Compound; Theory; Remark; Electron barrier from the first layer into the second [eV]
junction between Si0.25Ge0.75 and ZnSe grown on Si0.875Sn0.125(001); ML-HSE06 + SOC; this method failed a lab check; 0.02
junction between Zn0.4375Cd0.5625Se and Zn0.0625Mg0.9375Se grown on Zn0.625Cd0.375Se(001); ML-HSE06 + SOC; this method failed a lab check; 0.92
junction between AlAs0.4375P0.5625 and In0.125Ga0.875As grown on GaAs(001); ML-HSE06 + SOC; this method failed a lab check; 0.02
junction between In0.8125Ga0.1875As and Al0.25Ga0.75As0.5Sb0.5 grown on InP(001); ML-HSE06 + SOC; this method failed a lab check; 0.83
In0.125Al0.8125Ga0.0625As0.0625Sb0.9375/AlAs0.625P0.375 on AlP0.75Sb0.25(001); ML-HSE06 + SOC; this method failed a lab check; -0.01
In0.25Al0.75As0.4375Sb0.5625/InP on InAs(001); ML-HSE06 + SOC; this method failed a lab check; -0.79
junction between In0.875Ga0.125As and In0.4375Ga0.5625As0.3125Sb0.6875 grown on InAs0.375P0.625(001); ML-HSE06 + SOC; this method failed a lab check; 0.55
junction between In0.25Ga0.75As0.1875Sb0.8125 and Al0.25Ga0.75As0.125Sb0.875 grown on In0.125Al0.875Sb(001); ML-HSE06 + SOC; this method failed a lab check; 0.35